Machine-learned estimates follow: all values approximate what the named method would give, and none is a calculation or measurement. Some random noise has been added.

The total binding energy obtained with ML-estimated HSE06 for a vacancy decorated with one N and two Te on adjacent substitutional sites in Si (Fd-3m) (remark: all defects neutral) is 8.4 eV.
As for interstitial vanadium bound to a monovacancy with four Sb substituted in its first shell in Ge, the interstitial detachment energy (cost of moving the added interstitial far from the cluster, all species neutral) with ML-estimated HSE06 comes out at 1.55 eV.
Modelling a monovacancy with one S and one Be substituted in its first shell in Si (Fd-3m) (remark: all defects neutral) with ML-estimated HSE06, one finds that the cumulative binding energy is 5.0 eV.
Estimated trap binding energy (last interstitial only, all species neutral, positive if trapped) for Cl at an interstitial site trapped by a vacancy with four P on neighbouring lattice sites in germanium (ML-estimated HSE06): 2.37 eV.
According to ML-estimated HSE06, the neutral-interstitial binding energy for the Al2V cluster in silicon after capturing the H_i defect equals 2.1 eV.
For a single Au interstitial immediately neighbouring Li occupying one Ge site in SiGe (F-43m), we find the ML-estimated HSE06 pair binding strength (energy by which the neutral pair lies below its separate neutral constituents) to be 3.9 eV.
System: an interstitial W atom and W at an interstitial site in adjacent positions in the Si (Fd-3m) lattice; functional: ML-estimated HSE06; pair stabilization energy (energy saved by combining two neutral defects into a neutral complex): 0.6 eV.
Our ML-estimated HSE06 estimate of the defect-defect binding energy for a complex of substitutional Si on the Ge site and the Au interstitial at nearest-neighbour separation in germanium (remark: all defects neutral) is 0.2 eV.
Going by ML-estimated HSE06, the pairwise binding energy for substitutional Sc and a single H atom replacing Si in adjacent positions in the Si lattice (remark: all defects neutral) should be about 2.9 eV.
Checked the ML-estimated HSE06 association energy (energy released on pairing, with all species neutral) for substitutional Te in the first coordination shell of substitutional Sn in Ge and got 0.5 eV.
Within the ML-estimated HSE06 approximation, the binding energy for the O_Ge substitutional defect immediately neighbouring the Ca-on-Ge substitution in germanium (remark: all defects neutral) takes the value 3.1 eV.
The ML-estimated HSE06 number for the binding energy (drop in energy from two distant neutral defects to one neutral pair) of substitutional Ca on the Ge site immediately neighbouring La on the Ge sublattice in Ge is about 2.4 eV.
Result for Cu on the Ge sublattice as a nearest neighbour of Y on the Ge sublattice in Ge, ML-estimated HSE06 level, pair binding energy (neutral charge states, negative if unbound): about 1.7 eV.
Using ML-estimated HSE06, we find that the binding energy (separated minus paired, all defects neutral) for the Ca_Si substitutional defect in the first coordination shell of a substitutional Pt atom in silicon is 1.74 eV.
When the SnMg2V cluster in germanium is treated with ML-estimated HSE06, the overall cluster binding energy (all species neutral, positive when more stable than the fully separated parts) is about 3.2 eV.
Applied to the Sc interstitial and the Zn_i defect side by side in Si (Fd-3m), ML-estimated HSE06 gives the complex binding energy (sum of the two neutral formation energies minus that of the neutral pair) as 0.57 eV.
